Estimates from a network trained on simulations (not calculations)

Hf2Zr2CuHg [P4/mmm] by ML-r2SCAN => free-carrier plasma frequency 3.4 eV
Li3ScSi5Pt2Au6 [C2], (110) slab by ML-r2SCAN => workfunction 4.1 eV